Please note that all values here are machine-learned estimates of the indicated method's results, not actual calculations or measurements. Some random noise has been added.

Applied to Ru on Si's site next to interstitial vanadium in diamond cubic Si (Fd-3m), ML-HSE06 hybrid DFT gives the pair binding energy for neutral defects (positive means attraction) as 2.0 eV.
Property: interfacial segregation energy (energy at the preferred interface site, taking the semiconductor interior as zero); system: a substitutional Al atom at the plane of contact between In and SiGe(100) (remark: an idealized interface); ML-r2SCAN meta-GGA value: -0.6 eV.
The interface segregation energy (referenced to the dopant inside the semiconductor, negative if the best interface site attracts it) for an interstitial Sc atom at the boundary between SiGe(100) and a film of Al0.9Mg0.1O1.45 (remark: an idealized interface; a learned potential made the glass), according to ML-r2SCAN meta-GGA, is about -3.39 eV.
The binding energy (positive if they attract) (between neutral defects) obtained with ML-HSE06 hybrid DFT for the Ca_Zr-Feᵢ associate in monoclinic zirconia is 5.8 eV.
Method: ML-HSE06 hybrid DFT; property: binding energy (positive if they attract) (between neutral defects); structure: Te on S's site next to interstitial Mn in 2H-MoS2 (P63/mmc); value: 0.4 eV.
For Ag on Si's site next to interstitial Sc in diamond cubic Si (Fd-3m), ML-HSE06 hybrid DFT gives the E_b for neutral defects (positive = bound) as about 2.1 eV.
ML-HSE06 hybrid DFT predicts the binding energy (positive if they attract) (between neutral defects) for the Nb-H pair (Nb_Cu–H_i) in copper(I) oxide (Cu2O) (Pn-3m, No. 224) to be 1.9 eV.
For one Pt atom in an interstitial position bound to a vacant site bordered by two N in substitutional positions in diamond-cubic Ge (Fd-3m), the trap binding energy (last interstitial only, all species neutral, positive if trapped) expected from ML-HSE06 hybrid DFT is 3.03 eV.
We consider Cu(001) on TiSi-terminated Ti5Si3(0001) (Mn5Si3 type) with 6.3 atoms of Mn per square nanometre between them (remark: not checked against measurements), for which the ML-r2SCAN meta-GGA separation energy per unit area (after relaxation, impurity kept on the side that minimizes the energy) is about 3.0 J/m^2.
